Machine-learning estimates, not calculations

compound & theory & remark & work of separation [J/m²] \\
\hline
Im-3m Ta(110) on I4/m Zr5Te4(110) & ML-r2SCAN+rVV10 & - & 2.11 \\
Al(111) on TiSi-ended Ti5Si3(10−11) (Mn5Si3 structure) & ML-r2SCAN+rVV10 & this method has passed no lab check, and failed one on pairs that react & 2.5 \\
P6/mmm ThNi2(10-11) on R-3m CaCN2(01-12) & ML-r2SCAN+rVV10 & this method failed a lab check: work of separation & 1.05 \\
rhombohedral MoB2(10-11) grown on zinc-blende AlSb(110) & ML-r2SCAN+rVV10 & this method failed a lab check: work of separation & 2.12 \\